Estimated by a model fitted to DFT

ML-predicted HSE06 predicts that a complex of an extra, interstitial Cr atom and an O interstitial in diamond (C) has an energy released by the reaction Cr_i(+2) + O_i(0) → Cr_i–O_i(+2) of 1.93 eV.

ML-HSE06 gives W on Hf's site next to Y on Hf's site in polar orthorhombic HfO2 (remark: shallow levels aren't counted) an energy of the +1/0 transition above the valence band top of 3.18 eV.

estimated HSE06 predicts that the first-neighbour pair formed by interstitial F and Sn on the Zr sublattice in monoclinic ZrO2 has a binding energy (positive if they attract) (Sn_Zr(0) + F_i(+1) → Sn_Zr–F_i(+1)) of 0.12 eV.

surrogate HSE06 predicts that Se on Si's site next to interstitial Cu in diamond cubic Si (Fd-3m) has a binding energy (positive if they attract) (Se_Si(0) + Cu_i(0) → Se_Si–Cu_i(0)) of 0.78 eV.

ML-HSE06 gives the Br_C-C_Si pair in 4H-SiC a charge-neutral pair binding energy of 2.3 eV.

ML-estimated HSE06 predicts that the Ga_Mo-H_i pair in bulk 2H-MoS2 (remark: shallow levels aren't counted) has a 0/-1 level below the conduction band minimum of 1.35 eV.

ML-predicted HSE06 predicts that the 1NN complex of an extra C atom between lattice sites with C substituting for Si in zinc-blende SiGe (F-43m) (an ordered alloy) (remark: shallow levels aren't counted) has a transition level above valence band (0/-1) of 0.91 eV.

surrogate HSE06 predicts that Re at a Zr site beside a Mn atom occupying a Zr site in HfZrO4 (Pc) (an ordered alloy) (remark: shallow levels aren't counted) has a ε(-4/-5) measured down from the conduction band edge of 0.27 eV.

ML-estimated HSE06 predicts that an extra, interstitial sodium atom beside an extra, interstitial fluorine atom in alpha-quartz SiO2 has a neutral binding energy of 6.76 eV.

ML-r2SCAN predicts that Li migration by the vacancy mechanism in NiSi (Pnma) (orthorhombic, on Ni's site, paired with a vacancy of Ni) has a kinetic barrier to long-range diffusion of 2.34 eV.

ML-HSE06 predicts that a complex of C replacing an Al atom and a F_i interstitial in alpha-Al2O3 (R-3c) (remark: shallow levels aren't counted) has a 0/-2 ionization level above the VBM of 5.32 eV.

ML-r2SCAN gives the Cd interstitial in charge state +2 in ZnTe (F-43m) (zinc-blende) an activation energy for migration of 0.54 eV.

surrogate HSE06 predicts that a La-on-Al substitution complexed with interstitial vanadium in wurtzite aluminium nitride (P6$_3$mc) (remark: shallow levels aren't counted) has a charge-state transition level (0/-1) referenced to the VBM of 5.22 eV.

estimated HSE06 predicts that the nearest-neighbour pair of a single O vacancy and an interstitial Be atom in monoclinic Ga2O3 has a binding energy (positive if they attract) (v_O(+2) + Be_i(+2) → v_O–Be_i(+4)) of -1.09 eV.

surrogate HSE06 gives Mg on Si's site next to Si on Hf's site in HfSiO4 (I41/amd) (remark: shallow levels aren't counted) a ε(-2/-3) above the valence band maximum of 6.05 eV.

estimated HSE06 gives the B_Al-Co_i complex in rhombohedral LaAlO3 a reaction energy gain for B_Al(0) + Co_i(0) → B_Al–Co_i(0) of 0.8 eV.